Estimated by a model fitted to DFT

- 4H-SiC (P6_3mc), Sr_Si-Va_Si associate: ML-predicted HSE06 (remark: shallow levels aren't counted) (+/0) level relative to the valence band maximum 0.56 eV
- alpha-quartz SiO2 (P3221), As on Si's site next to Y on Si's site: ML-HSE06 binding energy (energy released on pairing) for As_Si⁺ + Y_Si⁻ -> (As_Si-Y_Si)⁰ 1.57 eV
- wurtzite AlN, I_i migration, q = -1: ML-predicted r2SCAN migration barrier 1.35 eV
- monoclinic HfO2, Na_Hf-Li_i associate: ML-estimated HSE06 binding energy (energy released on pairing) for Na_Hf⁺ + Li_i⁺ -> (Na_Hf-Li_i)²⁺ 0.11 eV